Estimated by a model fitted to DFT

4H-SiC (P63mc), Lu_Si substitutional defect and one Be atom in an interstitial position side by side; ML-HSE06; binding energy with pair and constituents neutral: 2.24 eV
bulk 2H-MoS2, Si_Mo-Zn_Mo complex; surrogate HSE06; pair binding energy (Si_Mo(-1) + Zn_Mo(-1) → Si_Mo–Zn_Mo(-2)): 0.48 eV
hexagonal La2O3 (P-3m1), one Mo atom in place of a host La atom and Y on the La sublattice side by side; estimated HSE06; binding energy (positive if they attract) (between neutral defects): 0.11 eV
bulk 2H-WS2, Li on the W site paired with O replacing a S atom; ML-predicted HSE06; binding energy at E_F = mid-gap: 0.71 eV